Estimates, from a fitted model

ML-estimated enthalpy of formation [eV/atom]:
Ge3Pd2 | -0.37
BiS0.89Se0.11I | -0.40
K3TcClF10 | -2.43
Fe2.77Tb0.0096Al0.1104O4 | -1.77
Mg(SmF4)2 | -4.25
Bi5Nb3S15 | -0.62
Sr2LuSbO6 | -3.04
NH4Fe(SO4)2 | -1.24
B2Se3 (boron selenide) | -0.23
Se4I2O15 | -0.56
Ca3Mo3N2O17 | -2.01
CeCoO3 | -2.71
Ti2Pr2Co3O10 | -2.76
Cu7Sn3 | -0.04
hexagonal InSeBr (indium selenide bromide) (P63mc) | -0.82
Br5Ni | -0.32